{"formula": "BiS2", "sg": "C2/m", "xc": "ML-r2SCAN+rVV10 and r2SCAN", "hole polaron binding energy [meV]": 26}
{"formula": "monoclinic CaGaO₂Cl", "sg": "C2/m", "xc": "ML-r²SCAN", "hole polaron binding energy [meV]": 329}
{"formula": "triclinic Mg₄InAg₄Bi₃Te₁₂", "sg": "P-1", "xc": "ML-r2SCAN+rVV10 and r2SCAN", "hole polaron binding energy [meV]": 13}
{"formula": "LiTiO(AsO4)", "sg": "Pnma", "xc": "ML-r²SCAN", "hole polaron binding energy [meV]": 371}
{"formula": "orthorhombic NaNiPaSe₃", "sg": "Cmcm", "xc": "ML-r2SCAN+rVV10 and r2SCAN", "hole polaron binding energy [meV]": 49}
{"formula": "orthorhombic BaAl₂Se₄", "sg": "Cccm", "xc": "ML-r2SCAN+rVV10 and r2SCAN", "hole polaron binding energy [meV]": 61}
{"formula": "orthorhombic KSiON", "sg": "P222", "xc": "ML-r²SCAN", "hole polaron binding energy [meV]": 321}
{"formula": "rhombohedral Ba₇ZnPd₂O₁₂", "sg": "R32", "xc": "ML-r²SCAN", "hole polaron binding energy [meV]": 168}
{"formula": "orthorhombic CsScHgSe₃", "sg": "Cmcm", "xc": "ML-r2SCAN+rVV10 and r2SCAN", "hole polaron binding energy [meV]": 43}
{"formula": "monoclinic Zr₂TiIn₃Ag₃Se₉", "sg": "C2/m", "xc": "ML-r²SCAN", "hole polaron binding energy [meV]": 15}
{"formula": "tetragonal LiYTe₂", "sg": "I-42d", "xc": "ML-r2SCAN+rVV10 and r2SCAN", "hole polaron binding energy [meV]": 36}
{"formula": "triclinic Mg₂Al₂O₅", "sg": "P-1", "xc": "ML-r²SCAN", "hole polaron binding energy [meV]": 493}